According to ML-DD-r²SCANH with spin-orbit coupling, triclinic PAsO4 (No. 1) has an excess of the least direct gap over the band gap by DD-r2SCANH of 0.21 eV.
According to ML-r²SCAN+rVV10, iridium(111) bonded to molybdenum diboride (01−12) (rhombohedral molybdenum diboride type) (remark: this method failed a lab check) has a contact angle of 63 degrees.